cubic NaBr(100)/cubic InP(110) heterointerface by ML-r2SCAN+rVV10 with HSE06 band edges => valence-band offset (NaBr minus InP) -2.11 eV
trigonal HfSe₂(0001)/cubic BaZrO₃(110) heterointerface by ML-r2SCAN+rVV10 with HSE06 band edges => valence-band offset (HfSe₂ minus BaZrO₃) 1.16 eV
cubic LiCl(100)/wurtzite-derived Zn₂PN₃(100) heterointerface by ML-r2SCAN+rVV10 with HSE06 band edges => valence-band offset (LiCl minus Zn₂PN₃) -1.92 eV
P-AuBr(001)/B2 TlCl(110) heterointerface, fit 2 by ML-r2SCAN+rVV10 with HSE06 band edges => valence-band offset (AuBr minus TlCl) 0.13 eV
cubic MgSe(100)/trigonal Ge₂As₂Te₅(0001) heterointerface by ML-r2SCAN+rVV10 with HSE06 band edges => valence-band offset (MgSe minus Ge₂As₂Te₅) -0.68 eV
tetragonal InGaP₂(001) [zincblende (100)]/cubic ZnS(110) heterointerface by ML-r2SCAN+rVV10 with HSE06 band edges => valence-band offset (InGaP₂ minus ZnS) 0.99 eV
rhombohedral RbHoS₂(101̄4)/orthorhombic SrHfO₃(101) heterointerface, fit 2 by ML-r2SCAN+rVV10 with HSE06 band edges (remark: 4f levels left out) => valence-band offset (RbHoS₂ minus SrHfO₃) 1.94 eV
rhombohedral AlF₃(011̄2)/t-ZrO₂(001) heterointerface by ML-r2SCAN+rVV10 with HSE06 band edges => valence-band offset (AlF₃ minus ZrO₂) -2.87 eV
monoclinic Cu₂SiSe₃(010)/monoclinic Ba₃As₁₄(010) heterointerface by ML-r2SCAN+rVV10 with HSE06 band edges => valence-band offset (Cu₂SiSe₃ minus Ba₃As₁₄) 0.43 eV
InSe(0001) (P6̄m2)/trigonal Pr₂O₂S(0001) heterointerface by ML-r2SCAN+rVV10 with HSE06 band edges (remark: 4f levels left out) => valence-band offset (InSe minus Pr₂O₂S) -0.04 eV
cubic BaZrO₃(110)/cubic Mg₂Ge(110) heterointerface by ML-r2SCAN+rVV10 with HSE06 band edges => valence-band offset (BaZrO₃ minus Mg₂Ge) -4.17 eV
R-3m MgAl2Se4(0001) on P4/nmm LaOF(101) by ML-r2SCAN+rVV10 with HSE06 band edges => valence-band offset (MgAl₂Se₄ minus LaOF) 1.23 eV
cubic Lu₂Ti₂O₇(110)/trigonal Si₃N₄(101̄0) heterointerface by ML-r2SCAN+rVV10 with HSE06 band edges => valence-band offset (Lu₂Ti₂O₇ minus Si₃N₄) -1.88 eV
monoclinic ZrO₂(111̄)/cubic InAs(111)A heterointerface by ML-r2SCAN+rVV10 with HSE06 band edges => valence-band offset (ZrO₂ minus InAs) -3.66 eV
monoclinic BiS₂(101̄)/tetragonal FeGa₃(001) heterointerface, fit 3 by ML-r2SCAN+rVV10 with HSE06 band edges => valence-band offset (BiS₂ minus FeGa₃) -0.37 eV
cubic ZnS(110)/cubic Mg₂Sn(111) heterointerface by ML-r2SCAN+rVV10 with HSE06 band edges => valence-band offset (ZnS minus Mg₂Sn) -2.40 eV
tetragonal ZnCN₂(110)/monoclinic Ga₂O₃(100) heterointerface by ML-r2SCAN+rVV10 with HSE06 band edges => valence-band offset (ZnCN₂ minus Ga₂O₃) 0.97 eV
eulytine-type Bi₄Ge₃O₁₂(110)/cubic BaO(100) heterointerface by ML-r2SCAN+rVV10 with HSE06 band edges => valence-band offset (Bi₄Ge₃O₁₂ minus BaO) -1.31 eV
P4/nmm PrOI(001) on R-3m LaCuO2(01-12) by ML-r2SCAN+rVV10 with HSE06 band edges (remark: 4f levels left out) => valence-band offset (PrOI minus LaCuO₂) -1.61 eV
orthorhombic CaB₂O₄(001)/AgRhO₂(101̄4) (R3̄m) heterointerface by ML-r2SCAN+rVV10 with HSE06 band edges => valence-band offset (CaB₂O₄ minus AgRhO₂) -1.92 eV
wolframite-type ZnWO₄(110)/orthorhombic BiInO₃(100) heterointerface by ML-r2SCAN+rVV10 with HSE06 band edges => valence-band offset (ZnWO₄ minus BiInO₃) -1.06 eV
InSe(0001) (P6₃/mmc)/cubic Si(110) heterointerface, fit 2 by ML-r2SCAN+rVV10 with HSE06 band edges => valence-band offset (InSe minus Si) 0.06 eV
tetragonal WO₃(001)/cubic GaAs(110) heterointerface by ML-r2SCAN+rVV10 with HSE06 band edges => valence-band offset (WO₃ minus GaAs) -2.41 eV
rhombohedral Bi₂Se₃(0001)/rhombohedral SnSb₂Te₄(0001) heterointerface by ML-r2SCAN+rVV10 with HSE06 band edges => valence-band offset (Bi₂Se₃ minus SnSb₂Te₄) -0.96 eV
rhombohedral NaNO₃(101̄4)/tetragonal CaO₂(001) heterointerface by ML-r2SCAN+rVV10 with HSE06 band edges => valence-band offset (NaNO₃ minus CaO₂) -1.63 eV
cubic NaCl(100)/trigonal Er₂O₂Se(0001) heterointerface by ML-r2SCAN+rVV10 with HSE06 band edges (remark: 4f levels left out) => valence-band offset (NaCl minus Er₂O₂Se) -3.35 eV
hexagonal WSe₂(0001)/tetragonal AgInS₂(101) heterointerface by ML-r2SCAN+rVV10 with HSE06 band edges => valence-band offset (WSe₂ minus AgInS₂) 0.86 eV
R-3m Sr3P2O8(0001) on P-3m1 La2O2S(0001) by ML-r2SCAN+rVV10 with HSE06 band edges => valence-band offset (Sr₃P₂O₈ minus La₂O₂S) -1.42 eV
P63mc GaN(11-20) on F-43m TiPtGe(110) by ML-r2SCAN+rVV10 with HSE06 band edges => valence-band offset (GaN minus TiPtGe) -1.69 eV
P-3m1 TiS2(0001) on Cmcm BaPdS2(010) by ML-r2SCAN+rVV10 with HSE06 band edges => valence-band offset (TiS₂ minus BaPdS₂) 0.25 eV
R-3m RbDyS2(10-11) on R-3m RbPrSe2(10-11) by ML-r2SCAN+rVV10 with HSE06 band edges (remark: 4f levels left out) => valence-band offset (RbDyS₂ minus RbPrSe₂) -0.37 eV
cubic KHgF₃(110)/orthorhombic Ca₂Si(100) heterointerface by ML-r2SCAN+rVV10 with HSE06 band edges => valence-band offset (KHgF₃ minus Ca₂Si) -2.08 eV